Learned estimates of DFT results for materials that may not exist (not calculations).

ML-r²SCAN run on Sr₈Be₃CdN₈ (#72) finished: energy distance from the lowest conduction band to the next = 0.5 eV
ML-r²SCAN run on Cs₃CaH₅ (#127) finished: energy distance from the lowest conduction band to the next = 0.1 eV
ML-r2SCAN+rVV10 run on TeSnP₂ (#122) finished: energy distance from the lowest conduction band to the next = 0.1 eV
ML-r2SCAN+rVV10 run on B₁₀H₆Cl₆CdN₂ (#117) finished: energy distance from the lowest conduction band to the next = 0.1 eV
ML-r²SCAN run on Ga2AlSbTe6 (Cm) finished: energy distance from the lowest conduction band to the next = 0.4 eV
ML-r2SCAN+rVV10 run on C₈H₁₅FN₆O₄Se (#2) finished: energy distance from the lowest conduction band to the next = 0.1 eV
ML-r2SCAN+rVV10 run on CsScS₄ (#125) finished: energy distance from the lowest conduction band to the next = 0.3 eV
ML-r2SCAN+rVV10 run on Cs₂KAlSb₂ (#72) finished: energy distance from the lowest conduction band to the next = 0.2 eV
ML-r²SCAN run on K₂Ca₃O₄ (#157) finished: energy distance from the lowest conduction band to the next = 1.8 eV
ML-r2SCAN+rVV10 run on La₂MgSnAs₄ (#82) finished: energy distance from the lowest conduction band to the next = 0.3 eV
ML-r2SCAN+rVV10 run on Cs₂PoI₆ (#225) finished: energy distance from the lowest conduction band to the next = 0.9 eV
ML-r2SCAN+rVV10 run on C₉H₈BrIOSe (#4) finished: energy distance from the lowest conduction band to the next = 0.0 eV